Calculated results with some random noise added

Calculations on substitutional titanium on the hafnium site next to substitutional nitrogen on the oxygen site in baddeleyite-type hafnia with approximate HSE06 yield an association energy for N$_{O}$′ + Ti$_{Hf}$′′ → (N$_{O}$–Ti$_{Hf}$)′′′ (positive means attraction) of -0.45 eV.
Calculations on substitutional nitrogen on the oxygen site next to substitutional fluorine on the oxygen site in theta-aluminum oxide with approximate HSE06 yield an association energy for Fermi level at the valence band maximum (positive means attraction) of -1.63 eV.